# Neural-network predictions

When the In$_{0.75}$Ga$_{0.25}$As$_{0.8125}$Sb$_{0.1875}$–In$_{0.6875}$Ga$_{0.3125}$As$_{0.4375}$Sb$_{0.5625}$ heterointerface, (001) orientation, at the in-plane lattice constant of GaSb is calculated with ML-HSE06+SOC (remark: this method failed a lab check), the hole barrier from the first layer into the second is -0.3 eV.
When the In$_{x}$Ga$_{1-x}$Sb (x = 0.5)–Al$_{x}$Ga$_{1-x}$Sb (x = 0.5625) heterointerface, (001) orientation, at the in-plane lattice constant of GaSb is calculated with ML-HSE06+SOC (remark: this method failed a lab check), the hole barrier from the first layer into the second is 0.4 eV.
We ran ML-HSE06+SOC on the ZnSe–Zn$_{0.4375}$Mg$_{0.5625}$S$_{0.9375}$Te$_{0.0625}$ heterointerface, (001) orientation, at the in-plane lattice constant of GaAs (remark: this method failed a lab check) and found that its hole barrier from the first layer into the second is 0.6 eV.
We ran ML-HSE06+SOC on the Zn$_{0.5625}$Mg$_{0.4375}$S$_{0.3125}$Se$_{0.6875}$–In$_{x}$Al$_{1-x}$P (x = 0.375) heterointerface, (001) orientation, at the in-plane lattice constant of GaAs (remark: this method failed a lab check) and found that its hole barrier from the first layer into the second is -0.7 eV.
We ran ML-HSE06+SOC on the In$_{0.25}$Ga$_{0.75}$As$_{0.25}$Sb$_{0.75}$–In$_{0.6875}$Ga$_{0.3125}$As$_{0.6875}$Sb$_{0.3125}$ heterointerface, (001) orientation, at the in-plane lattice constant of GaAs$_{0.5625}$Sb$_{0.4375}$ (remark: this method failed a lab check) and found that its hole barrier from the first layer into the second is 0.3 eV.
We ran ML-HSE06+SOC on the Zn$_{x}$Cd$_{1-x}$Te (x = 0.0625)–Cd$_{0.875}$Mg$_{0.125}$Se$_{0.375}$Te$_{0.625}$ heterointerface, (110) orientation, at the in-plane lattice constant of CdTe (remark: this method failed a lab check) and found that its hole barrier from the first layer into the second is 0.2 eV.
We ran ML-HSE06+SOC on AlAs/In0.1875Al0.0625Ga0.75As on GaAs0.4375P0.5625(001) (remark: this method failed a lab check) and found that its hole barrier from the first layer into the second is -0.6 eV.
When Al0.5625Ga0.4375N/In0.0625Al0.3125Ga0.625N on GaN(10−10) is calculated with ML-HSE06+SOC (remark: this method failed a lab check), the hole barrier from the first layer into the second is -0.2 eV.
When the Al$_{x}$Ga$_{1-x}$As (x = 0.1875)–InAs$_{1-x}$P$_{x}$ (x = 0.875) heterointerface, (001) orientation, at the in-plane lattice constant of AlAs is calculated with ML-HSE06+SOC (remark: this method failed a lab check), the hole barrier from the first layer into the second is 0.1 eV.
When the InAs$_{1-x}$P$_{x}$ (x = 0.625)–AlAs$_{1-x}$Sb$_{x}$ (x = 0.5) heterointerface, (110) orientation, at the in-plane lattice constant of GaSb is calculated with ML-HSE06+SOC (remark: this method failed a lab check), the hole barrier from the first layer into the second is -0.2 eV.
When the Cd$_{x}$Mg$_{1-x}$S (x = 0.0625)–In$_{x}$Ga$_{1-x}$P (x = 0.6875) heterointerface, (001) orientation, at the in-plane lattice constant of GaAs is calculated with ML-HSE06+SOC (remark: this method failed a lab check), the hole barrier from the first layer into the second is -2.0 eV.
When the ZnS$_{1-x}$Te$_{x}$ (x = 0.125)–Hg$_{0.1875}$Cd$_{0.5}$Mg$_{0.3125}$S heterointerface, (001) orientation, at the in-plane lattice constant of Zn$_{0.6875}$Cd$_{0.3125}$S is calculated with ML-HSE06+SOC (remark: this method failed a lab check), the hole barrier from the first layer into the second is 0.6 eV.
When the In$_{x}$Ga$_{1-x}$P (x = 0.1875)–GaP$_{1-x}$Sb$_{x}$ (x = 0.625) heterointerface, (001) orientation, at the in-plane lattice constant of InP is calculated with ML-HSE06+SOC (remark: this method failed a lab check), the hole barrier from the first layer into the second is -0.5 eV.
We ran ML-HSE06+SOC on the AlSb–InAs$_{1-x}$Sb$_{x}$ (x = 0.125) heterointerface, (001) orientation, at the in-plane lattice constant of In$_{0.375}$Ga$_{0.625}$Sb (remark: this method failed a lab check) and found that its hole barrier from the first layer into the second is 0.0 eV.
When ZnO/Mg0.125Cd0.1875Zn0.6875O on GaN(10−10) is calculated with ML-HSE06+SOC (remark: this method failed a lab check), the hole barrier from the first layer into the second is 0.1 eV.
When the Si$_{1-x}$Ge$_{x}$ (x = 0.0625)–Si heterointerface, (001) orientation, at the in-plane lattice constant of Si$_{0.875}$Sn$_{0.125}$ is calculated with ML-HSE06+SOC (remark: this method failed a lab check), the hole barrier from the first layer into the second is 0.0 eV.
When the Al$_{0.0625}$Ga$_{0.9375}$P$_{0.6875}$Sb$_{0.3125}$–In$_{x}$Al$_{1-x}$As (x = 0.1875) heterointerface, (001) orientation, at the in-plane lattice constant of In$_{0.125}$Ga$_{0.875}$As is calculated with ML-HSE06+SOC (remark: this method failed a lab check), the hole barrier from the first layer into the second is 0.6 eV.
We ran ML-HSE06+SOC on the Zn$_{0.3125}$Cd$_{0.5}$Mg$_{0.1875}$Se–ZnS$_{1-x}$Te$_{x}$ (x = 0.6875) heterointerface, (001) orientation, at the in-plane lattice constant of InP (remark: this method failed a lab check) and found that its hole barrier from the first layer into the second is -0.8 eV.
We ran ML-HSE06+SOC on the AlAs$_{1-x}$P$_{x}$ (x = 0.75)–Al$_{0.375}$Ga$_{0.625}$As$_{0.5}$P$_{0.5}$ heterointerface, (001) orientation, at the in-plane lattice constant of In$_{0.5}$Ga$_{0.5}$P (remark: this method failed a lab check) and found that its hole barrier from the first layer into the second is -0.4 eV.
We ran ML-HSE06+SOC on AlAs0.3125Sb0.6875/In0.75Ga0.25As on GaP(001) (remark: this method failed a lab check) and found that its hole barrier from the first layer into the second is 0.2 eV.
When the Hg$_{0.125}$Zn$_{0.875}$S$_{0.3125}$Se$_{0.6875}$–Zn$_{x}$Cd$_{1-x}$S (x = 0.4375) heterointerface, (001) orientation, at the in-plane lattice constant of Si$_{0.375}$Ge$_{0.625}$ is calculated with ML-HSE06+SOC (remark: this method failed a lab check), the hole barrier from the first layer into the second is 0.6 eV.
We ran ML-HSE06+SOC on the Al$_{x}$Ga$_{1-x}$As (x = 0.3125)–In$_{0.1875}$Al$_{0.5625}$Ga$_{0.25}$As heterointerface, (001) orientation, at the in-plane lattice constant of AlAs (remark: this method failed a lab check) and found that its hole barrier from the first layer into the second is 0.1 eV.
When the MgS$_{1-x}$Te$_{x}$ (x = 0.25)–Zn$_{x}$Cd$_{1-x}$S (x = 0.125) heterointerface, (001) orientation, at the in-plane lattice constant of InP is calculated with ML-HSE06+SOC (remark: this method failed a lab check), the hole barrier from the first layer into the second is 0.3 eV.
We ran ML-HSE06+SOC on the In$_{0.125}$Al$_{0.8125}$Ga$_{0.0625}$As$_{0.0625}$P$_{0.9375}$–In$_{0.0625}$Al$_{0.9375}$As$_{0.3125}$Sb$_{0.6875}$ heterointerface, (001) orientation, at the in-plane lattice constant of InSb (remark: this method failed a lab check) and found that its hole barrier from the first layer into the second is -0.2 eV.